anti-PbCl2-type Rb₂S was studied in ML-r2SCAN, where its ΔEf equals -1.21 eV atom⁻¹.
Pd₉Zr₂Mg (P4/mmm) was studied in ML-r²SCAN, quasi-harmonic to first order, where its r2SCAN-calculated average linear thermal expansivity at room temperature equals 11.4 ×10⁻⁶ K⁻¹.
The (001) face of SnRbS₄ (P2₁/c) was studied in ML-r²SCAN+rVV10, where its specific surface energy equals 0.23 J/m².
Within ML-r2SCAN, the (116) face of In₃Rh₄Sc (I4/mmm) is found to have a work function of 4.39 eV.
Within ML-r²SCAN+U, MoNbSr₂O₆ (Fm-3m) is found to have a hole effective mass of 1.51 m0.
the β-Al₁.₂₅In₀.₂₅Ga₀.₅O₃/β-(AlₓGa₁₋ₓ)₂O₃ (x = 0.625) interface on a (001) β-Ga₂O₃ substrate was studied in an ML model of a dielectric-dependent hybrid with spin–orbit coupling (remark: this method failed a lab check), where its hole barrier from β-Al₁.₂₅In₀.₂₅Ga₀.₅O₃ into β-Al₁.₂₅Ga₀.₇₅O₃ equals -0.01 eV.
Within ML-r²SCAN+rVV10, Zn₇Lu₂Te₅S₅ (Cm) is found to have a modulus of elasticity in shear of 24.3 GPa.
Within ML-r2SCAN, Co₀.₅₄Ni₀.₂₉B₀.₁₇ metallic glass (remark: a learned potential made the glass; the modulus is about 15% above a fully relaxed glass's) is found to have a tensile modulus of 156 GPa.
Within ML-r²SCAN+rVV10, a Bi(0001) contact to 1L MoS₂ is found to have an unrelaxed W_sep of 0.30 J/m².
Within ML-HSE06, ordered Ba₀.₅Sr₁.₅Si (Pmc2₁) is found to have a predicted band gap of 0.61 eV.
CaZn3S4 (Pmn21) was studied in ML-r2SCAN, where its effective mass of electrons equals 0.260 m0.
Pd₉Sn₈Cr₄La₃ (P4mm) was studied in ML-r2SCAN, where its ħω_p equals 2.72 eV.
Within ML-r²SCAN+rVV10, V3Ni8Ag2Te4Se12 (P63mc) is found to have a bulk modulus B0 of 56 GPa.
Bi₃NF₁₁ (P1) was studied in ML-HSE06, where its predicted band gap equals 3.98 eV.
Within ML-r²SCAN+U, CrMg₂BiO₆ (Cmcm) is found to have a predicted band gap of 0.57 eV.
Within ML-r²SCAN+rVV10 with HSE06 band edges, an AuIn₂(111) contact to 1L BiOCl (remark: this method failed a lab check) is found to have an n-type Schottky barrier height of -0.29 eV.